Neural-network predictions for possibly hypothetical materials (not first-principles results).

the hexagonal CaPd2Pb (10-12) surface (P6_3/mmc, hexagonal) was studied in ML-r2SCAN meta-GGA, where its work function equals 3.62 eV.

orthorhombic VSbO5 (Pnma, orthorhombic) was studied in ML-PBEsol+U, where its static permittivity equals 11.2.

Within ML-r²SCAN+rVV10, trigonal KAl3SnP4 (P3m1, trigonal) is found to have a bulk modulus of 59 GPa.

the BaTi0.25Hf0.75O3/SrSn0.75Hf0.25O3 interface, pseudomorphic on Ba0.5Pb0.5Hf0.25Ti0.75O3(001) was studied in an ML model of a dielectric-dependent hybrid with spin–orbit coupling (remark: this method failed a lab check), where its hole barrier from the first layer into the second equals 0.44 eV.

CsNbHg2As3Cl7 (Pbam) was studied in ML-r²SCAN+rVV10, where its estimated band gap equals 1.27 eV.

AlGaAs2(110) covered by PtIn2 was studied in ML-r2SCAN meta-GGA, where its interface energy equals 0.95 J/m².

amorphous SiN:H (56 at.% Si, 5 at.% N and 39 at.% H, 2.388 g/cm3) was studied in ML-r²SCAN+rVV10 (remark: a learned potential made the glass), where its Young's modulus equals 107 GPa.

Within ML-r²SCAN+rVV10, amorphous Si–Ga–O–N (20 at.% Si, 18.5 at.% Ga, 49.2 at.% O and 12.3 at.% N) (remark: a learned potential made the glass) is found to have a Young's modulus of 101 GPa.

Within ML-r2SCAN meta-GGA, As6O (P-31m) is found to have a resistivity at 300 K of 55 μΩ cm.

Within ML-r²SCAN+rVV10, the W(110)/1L-WSi2N4 junction is found to have a unrelaxed work of separation of 0.42 J/m².

Within ML-r2SCAN meta-GGA, the rhombohedral Rh7AsP3 (11-20) surface (R3m, rhombohedral) is found to have a work function of 4.80 eV.

N on Ga's site in GaAl2N3 (Cc) (in the growth that favours it most) was studied in ML-r²SCAN+rVV10 with HSE06 band edges (remark: further charges may be stable), where its formation energy with Fermi level in mid gap equals 8.67 eV.

Fm-3m MnS(100) on Fm-3m ThO2(111) was studied in ML-r²SCAN+rVV10 (remark: this method failed a lab check), where its work of separation equals 0.96 J/m².

the Ge0.96875Si0.03125/GaP0.3125As0.6875 interface, pseudomorphic on GaAs(001) was studied in ML-HSE06 with spin–orbit coupling (remark: this method failed a lab check), where its electron barrier from the first layer into the second equals 0.16 eV.

Within ML-r2SCAN meta-GGA, tetragonal W8Cu3Ag (P4/mmm, tetragonal) is found to have a bulk modulus of 242 GPa.

Within ML-r²SCAN+rVV10, Ag2BaSnS4(001) (I222) with a MoSi2(101) (I4/mmm) overlayer, fit 2 (remark: this method failed a lab check) is found to have a work of separation of 1.11 J/m².